Estimated by a model fitted to DFT

1. zinc-blende ZnTe, O on Te's site next to interstitial F: estimated HSE06 binding energy (positive if they attract) (O_Te(0) + F_i(0) → O_Te–F_i(0)) 0.49 eV
2. ZrSiO4 (I41/amd), vacant Zr site beside Ta at a Zr site: ML-predicted HSE06 binding energy for Ta_Zr(+1) + v_Zr(-2) → Ta_Zr–v_Zr(-1) 0.79 eV
3. monoclinic HfO2, iron on the hafnium site next to tantalum at a hafnium site: surrogate HSE06 binding energy (positive if they attract) (Fe_Hf(-2) + Ta_Hf(+1) → Fe_Hf–Ta_Hf(-1)) 0.65 eV
4. CaF2 (Fm-3m), single Ga atom replacing F and a single Sb atom replacing Ca on neighbouring sites: ML-estimated HSE06 fixed-charge binding energy for Ga_F(+4) + Sb_Ca(+1) → Ga_F–Sb_Ca(+5) -0.76 eV
5. β-Si3N4, Si on N's site next to interstitial K: ML-predicted HSE06 reaction energy gain for Si_N(+1) + K_i(+1) → Si_N–K_i(+2) -0.46 eV
6. silicon, 1NN complex of substitutional Sb on the Si site with Zn occupying one Si site: ML-estimated HSE06 energy lowering upon pairing, Sb_Si(+1) + Zn_Si(-2) → Sb_Si–Zn_Si(-1) 1.2 eV
7. rhombohedral LaAlO3, first-neighbour pair formed by a single Sc atom replacing Al and Ga substituting for La: ML-HSE06 binding energy in the neutral charge state 0.33 eV
8. hafnon, HfSiO4, nearest-neighbour pair of an interstitial Na atom and the N interstitial: ML-predicted HSE06 complex binding energy for total charge +4 -0.92 eV